According to ML-HSE06 + SOC, the junction between AlSb0.5625As0.4375 and In0.5Ga0.5As0.1875P0.8125 on GaAs(001) (remark: this method failed a lab check) has a hole barrier from the first layer into the second of 0.64 eV.
According to ML-r²SCAN, Ca4PdZrO8 (#46) (temperature: 300) has a mean lattice thermal conductivity with one isotope of each element at 300 K by the Boltzmann equation in r2SCAN of 4.0 W/(m K).
According to ML-r²SCAN+rVV10, P6/mmm YCu5(10-10) on Fd-3m Ge(111), fit 4 (remark: this method failed a lab check) has a work of separation of 2.58 J/m².
At the ML-r²SCAN+rVV10 level, a Ba7Pt5(101) slab (#12) shows a surface energy of 0.53 J/m2.
At the ML-r²SCAN level, TeWO4 (#186) shows a bulk modulus of 69 GPa.
At the ML-r²SCAN level, Sc2NSb (#166) shows a shear modulus of 51 GPa.
At the ML-r²SCAN+rVV10 level, H3N2 (#15) shows a mean electron effective mass of 2.11 m_e.
At the ML-r²SCAN+rVV10 level, glassy Ti0.25Se0.75 (remark: a learned potential made the glass) shows a formation energy of -0.75 eV/atom.
At the ML-r²SCAN level, a Zr4AlSi(210) slab (#97) shows a surface energy of 2.01 J/m2.
According to ML-r²SCAN, a film of crystalline Hf3TaN4 on a-HfO2 (remark: a learned potential made the glass; this method failed a lab check) has an effective work function of 4.36 eV.
According to ML-r²SCAN with HSE06 band edges, La_Ca in CaAl2O(BO3)2 (#167) (remark: further charges may be stable) has a transition level above valence band (+1/0) of 5.81 eV.
According to ML-r²SCAN, LaTaSi2N4S (P-6c2) has an estimated band gap of 0.08 eV.